Crystal & Space group & Case & Theory & Remark & Result \\
\hline
PbZr$_x$Sn$_{1-x}$O$_3$ (x = 0.25)/BaZrO$_3$ heterojunction on La$_{0.5}$Bi$_{0.5}$Ga$_{0.25}$Sc$_{0.75}$O$_3$(001) & - & - & an ML model of a dielectric-dependent hybrid with spin–orbit coupling & this method failed a lab check & hole barrier from the first layer into the second 0.94 eV \\
H$_{23}$C$_{22}$BrO$_5$ & C2 & - & ML-HSE06 & - & predicted band gap 4.24 eV \\
Al$_4$ZrHo & F$\bar{4}$3m & (100)-oriented surface & an ML model of the study of adsorption in HSE06 (starting from r2SCAN's structures) & - & adsorption energy of NH3 by HSE06 -1.10 eV \\
Ru$_3$CrNb$_4$ & P4/mmm & - & ML-r2SCAN & - & plasma frequency 4.27 eV \\
CuY$_2$CsTeS$_3$ & Cmcm & - & ML-r2SCAN+rVV10 & - & hole mass 0.73 m_e \\
MgCu$_2$GeTe$_4$ & I$\bar{4}$2m & Cu vacancy (VCu) & ML-DD-RSH-CAM & further charges may be stable & transition level above valence band (0/-1) 0.02 eV \\
KCl(100) grown on monoclinic BiVO$_4$(010) & - & - & ML-r2SCAN+rVV10 with HSE06 band edges & - & valence offset (film less substrate) -0.46 eV \\
InBi$_3$Ag$_3$Se$_8$ & R$\bar{3}$m & - & ML-HSE06 & - & predicted band gap 0.00 eV \\